Estimates for ideal, clean interfaces

[surrogate r2SCAN+rVV10] Pm-3m PdCu3(100) on Pna21 CdP2(100) (remark: this method failed a lab check: work of separation): work of separation = 2.01 J/m²
[surrogate r2SCAN+rVV10] Al(110)/YMg(100) stack: work of separation = 2.17 J/m²
[surrogate r2SCAN+rVV10] MgPd(100)/PtCoO2(11-20) stack: work of separation = 2.86 J/m²
[surrogate r2SCAN+rVV10] ZrH2(101)/tetragonal GeO2(110) stack (remark: this method failed a lab check: work of separation): work of separation = 2.01 J/m²
[surrogate r2SCAN+rVV10] FeB(110)/CuAl(001) stack: work of separation = 3.13 J/m²
[surrogate r2SCAN+rVV10] PtSi(011)/Ta2Se(001) stack: work of separation = 0.71 J/m²
[surrogate r2SCAN+rVV10] Cmcm NbB(010) on Aea2 Si2CN4(100) (remark: this method failed a lab check: work of separation): work of separation = 2.55 J/m²
[surrogate r2SCAN+rVV10] Sc5Si3(0001)/Ni2In3(0001) stack: work of separation = 2.93 J/m²
[surrogate r2SCAN+rVV10] Pt2B(10-10)/Cu2O(111) stack (remark: this method failed a lab check: work of separation): work of separation = 2.28 J/m²
[surrogate r2SCAN+rVV10] CaMg2As2(0001)/SiGe(110) stack: work of separation = 0.97 J/m²
[surrogate r2SCAN+rVV10] P63/mmc Sr(0001) on Fm-3m Ag(111): work of separation = 1.62 J/m²
[surrogate r2SCAN+rVV10] Ba2PbO4(110)/CsBr(110) stack: work of separation = 0.42 J/m²